Rough figures, taken from calculations and perturbed at random

According to approximate r2SCAN, C on O moving with a neighbouring V_O, q = -2 in HfO2 in Pca21 (polar orthorhombic) has a migration barrier (along [0 0 1]) of 3.49 eV.
At the approximate HSE06 level, the 1NN complex of a vacant O site with a vacancy on the O sublattice in bixbyite Y2O3 shows a thermodynamic +3/+2 level above the valence band of 2.87 eV.
At the approximate r2SCAN level, mobile interstitial K in charge state +1 in ZnO in P63mc (wurtzite) shows a long-range migration barrier (within the (0 0 1) plane) of 0.5 eV.
At the approximate HSE level, C on Si's site next to vanadium (V, which isn't a vacancy) on Si's site in 4H-SiC in P63mc shows a binding energy (positive if they attract) (C_Si(0) + vanadium_Si(0) → C_Si–vanadium_Si(0)) of 0.13 eV.
At the approximate HSE06 level, substitutional Al on the Si site and Se substituting for Si side by side in silicon shows a transition level above valence band (+1/0) of 0.59 eV.
At the approximate HSE06 level, C on O's site next to Ga on Hf's site in HfZrO4 in Pc (an ordered alloy) (remark: the host may rearrange around C_O(+4)) shows a pair binding energy (C_O(+4) + Ga_Hf(-1) → C_O–Ga_Hf(+3)) of 2.88 eV.
At the approximate HSE06 level, a complex of cadmium substituting for gallium and scandium replacing a gallium atom in alpha-GaN shows a binding energy of the complex formed via Cd_Ga(0) + Sc_Ga(0) → Cd_Ga–Sc_Ga(0) of 0.36 eV.
According to approximate HSE06, a complex of substitutional Y on the Al sublattice and the O vacancy in α-Al2O3 has a binding energy of the neutral pair of 0.89 eV.
According to approximate HSE06, a nearest-neighbor pair of a Nb_W substitution and N on the Se site in bulk 2H-WSe2 has a fixed-charge binding energy for N_Se(0) + Nb_W(-1) → N_Se–Nb_W(-1) of -0.1 eV.
According to approximate r2SCAN, As(i) [+3] in Ga2O3 in C2/m (β-phase) has a migration enthalpy (along [0 1 0]) of 0.53 eV.
According to approximate HSE06, O substituting for N as a nearest neighbour of the H interstitial in zinc-blende BN has a location of ε(+2/0) above the valence band edge of 2.66 eV.
At the approximate r2SCAN level, S on O moving with a neighbouring V_O [+2] in In2O3 (bixbyite) shows an energy barrier for diffusion (excluding formation) (in all three dimensions) of 1.88 eV.
According to approximate HSE06, Al migration by the interstitial mechanism in ZrO2 in P21/c (monoclinic, charge +3) has a kinetic barrier to long-range diffusion (within the (1 0 0) plane) of 2.35 eV.
According to approximate HSE06, the In_Ge substitutional defect and a vacancy left by a missing Ge atom side by side in diamond-cubic Ge in Fd-3m has a thermodynamic -1/-2 level above the valence band of -0.32 eV.